# Values estimated by a neural network for materials that may not exist

At the ML-DFT (r2SCAN) level, Rb2Al2Si3O10 (#43) (calculated at 300 K) shows a lattice thermal conductivity κ_L of 1.3 W m-1 K-1.
At the ML-DFT (r2SCAN) level, the radium dysprosium oxide RaDy2O4 (#33) (calculated at 300 K) shows a lattice thermal conductivity κ_L of 3.6 W m-1 K-1.
According to ML-DFT (r2SCAN), La2Mg2AgSF9 (#11) (calculated at 300 K) has a lattice thermal conductivity κ_L of 1.4 W m-1 K-1.
According to ML-DFT (r2SCAN), Zn2Ge3O8 (#12) (calculated at 300 K) has a lattice thermal conductivity κ_L of 13 W m-1 K-1.
At the ML-DFT (r2SCAN) level, HgSb2S (#160) (calculated at 300 K) shows a lattice thermal conductivity κ_L of 0.8 W m-1 K-1.
According to ML-r2SCAN+rVV10, the tantalum sulfide TaS3 (#2) (calculated at 300 K) has a lattice thermal conductivity κ_L of 10 W m-1 K-1.
At the ML-DFT (r2SCAN) level, the europium tin fluoride EuSnF7 (#4) (calculated at 300 K) shows a lattice thermal conductivity κ_L of 0.9 W m-1 K-1.
According to ML-DFT (r2SCAN), Sr3GaCNCl2 (Pnma) (at 300 K) has a lattice thermal conductivity κ_L of 2.0 W m-1 K-1.
According to ML-DFT (r2SCAN), CuTa2O6 (P42/mnm) (at 300 K) has a lattice thermal conductivity κ_L of 5 W m-1 K-1.
According to ML-r2SCAN+U, Ag2HFeO4 (#10) (calculated at 300 K) has a lattice thermal conductivity κ_L of 11 W m-1 K-1.
According to ML-DFT (r2SCAN), Ra4Pr6O12Te (#217) (calculated at 300 K) has a lattice thermal conductivity κ_L of 1.7 W m-1 K-1.
At the ML-DFT (r2SCAN) level, Ba2Li15Zn4Ga2N11 (#122) (calculated at 300 K) shows a lattice thermal conductivity κ_L of 2.8 W m-1 K-1.